Values estimated by a neural network for possibly hypothetical materials (not simulated directly).

Compound & Space group & Method & Remark & Predicted band-gap energy [eV] \\
\hline
Na2CrVSe4 & No. 10 & ML-HSE06 hybrid DFT & - & 0.91 \\
CoCdF4 & Pnc2 & ML-HSE06 hybrid DFT & - & 3.74 \\
FePbF4 & No. 15 & ML-HSE06 hybrid DFT & - & 3.30 \\
BaSr2CaSi2O8 & P-3m1 & ML-HSE06 hybrid DFT & - & 6.44 \\
Yb3In3TiS8 & No. 166 & ML-HSE06 hybrid DFT & - & 0.05 \\
Pt2CuAl & No. 123 & ML-HSE06 hybrid DFT & - & 0.00 \\
Sn31P12 & No. 155 & ML-HSE06 hybrid DFT & - & 0.28 \\
Cu2NiO4 & No. 43 & ML-HSE06 hybrid DFT & - & 1.55 \\
Li2Te & No. 194 & ML-HSE06+D3 & - & 2.77 \\
CaBi3Pt3SeO12 & No. 109 & ML-HSE06 hybrid DFT & - & 0.00 \\
CdH2SCl2 & No. 36 & ML-HSE06 hybrid DFT & - & 4.58 \\
C14H15ClN2OPt & No. 2 & ML-HSE06 hybrid DFT & - & 3.57 \\
Sr2Sc2MgTi3O12 & No. 160 & ML-HSE06 hybrid DFT & - & 3.94 \\
Pr2Ta2O7Cl2 & No. 12 & ML-DD-r²SCANH with spin-orbit coupling & 4f levels left out & 5.37 \\
BaSrTe4Pd2O14 & No. 40 & ML-GW (G₀W₀@r²SCAN) & - & 2.88 \\
C14H14P2NiO5S2 & No. 2 & ML-HSE06 hybrid DFT & - & 3.41 \\